# Properties predicted by machine learning for possibly hypothetical materials (not simulated directly)

Fe2V(PO4)3 (C2/c, #15), (11-2) surface, from the bulk band edges | ML-HSE06 hybrid DFT | IP: 7.88 eV
Sc4Al25GeB8N38 (P1, #1), (01-1) surface, from the bulk band edges | ML-HSE06 hybrid DFT | IP: 4.47 eV